In0.375Ga0.625As/AlAs0.1875P0.8125 on GaAs(001) by ML-HSE06 with spin–orbit coupling (remark: this method failed a lab check) → VBM of the first layer relative to the second layer 0.97 eV
HfBi (P31m) by ML-r2SCAN+rVV10 → shear modulus 36.9 GPa
Mg2SiO4(101)/Lu2Sn2O7(110) interface by ML-r2SCAN+rVV10 (remark: this method failed a lab check) → ideal work of separation 1.91 J/m^2
(031) Ag3Sr3Zn8 surface (#71) by ML-r2SCAN+rVV10 → surface energy 0.97 J/m^2
amorphous Si44Mg28La16K12 oxide by ML-DFT-r2SCAN (remark: a learned potential made the glass) → static k value 9.3
(10-1) Co9In8Sb2 surface (#2) by ML-DFT-r2SCAN → surface energy 0.89 J/m^2
Mg2Al2SeS3 (C2), I on Se's site, in the growth that favours it most by ML-r2SCAN with HSE06 band edges (remark: further charges may be stable) → formation energy for E_F in the middle of the band gap 0.85 eV
(11-1) GeO16Zr7 surface (#7) by ML-DFT-r2SCAN → surface energy 1.25 J/m^2